# Estimates from a network trained on simulations for real and hypothetical materials (not first-principles results)

| Compound | Space group | System | Theory | Remark | Result |
|---|---|---|---|---|---|
| monoclinic SrBe6ON4 | C2/c, No. 15 | - | ML-GW (G₀W₀@r²SCAN) | - | predicted electronic band gap 5.27 eV |
| tetragonal YHf7TaAl3(100) surface | P4mm, No. 99 | - | ML-PBEsol | - | work function Φ 3.75 eV |
| tetragonal germanium dioxide (100)/rhombohedral Ca2AsI(0001) | - | - | ML-r²SCAN+rVV10 with HSE06 band edges | - | Ev(GeO2) - Ev(Ca2AsI) -3.45 eV |
| triclinic ordered ScIn0.125Al0.875O3(1-10) surface | P-1, No. 2 | - | ML-r2SCAN | - | surface energy per unit area 1.58 J/m2 |
| monoclinic ScAlTiO5 | C2/c, No. 15 | at 300 K | ML-r2SCAN | - | kL (no isotope scattering) 6.2 W/(m·K) |
| hexagonal BaAl12O19 | P63/mmc, No. 194 | neutral vacancy on the barium sublattice, Ba-rich | ML-r2SCAN | - | formation energy 10.79 eV |
| tetragonal Ag2IrGa | P4mm, No. 99 | - | ML-r2SCAN | - | bulk modulus K 141 GPa |
| Si0.61Zn0.34Ga0.05O1.635 glass | - | - | ML-r²SCAN+rVV10 | a learned potential made the glass | mass per unit volume 3.15 g/cm^3 |
| Nb2CS2–1L-HfSe2 interface | - | - | ML-r²SCAN+rVV10 | - | Wad (unrelaxed) 0.28 J/m2 |
| monoclinic Li2V4S11(010) surface | C2/m, No. 12 | - | ML-r²SCAN+U+rVV10 | - | E_vac − E_VBM 5.80 eV |
| orthorhombic SrCaSn(001)/hexagonal yttrium fluorosulfide (10-10) | - | - | ML-r²SCAN+rVV10 with HSE06 band edges | - | Ev(SrCaSn) - Ev(YSF) 3.23 eV |
| interface of silicon with Si1−xGex (x = 0.84375) grown on Si(110) | - | - | ML-HSE06+SOC | this method failed a lab check | Ec(Si0.15625Ge0.84375) - Ec(Si) 0.14 eV |
| RaAl4O7 | Pmn21 | Al vacancy | ML-r²SCAN with HSE06 band edges | further charges may be stable | (1+/0) donor level above the valence band 1.55 eV |
| tetragonal HfNbN2 | P4/mmm, No. 123 | (Hf_Nb + Nb_Hf) defect complex, charge: 0 | ML-r2SCAN | - | formation energy of a pair of neighbouring anti-site defects -0.39 eV |
| monoclinic NaPr2(SeO4)2F3 | C2/c, No. 15 | at 300 K | ML-r2SCAN | - | kL (no isotope scattering) 1.68 W/(m·K) |
| tetragonal MgSiP2 | P422, No. 89 | - | ML-r2SCAN | - | average linear thermal expansivity at room temperature 4.0 ×10⁻⁶ K⁻¹ |